Estimates, from a fitted model

compound | ML-estimated thermal conductivity [W/(m K)]
AgPSe2 (Fm-3m, no. 225): 0.8
Lu2Mg6Ge3N8: 3.9
AuInSI: 0.9
Ba3Sm2Rh6O15: 2.7
Cs3Bi2Br6Cl3: 0.22
Ta0.99Re0.01: 51
Nb4Se5 (Pna2_1, no. 33): 1.8
BaTl2SnS4: 0.62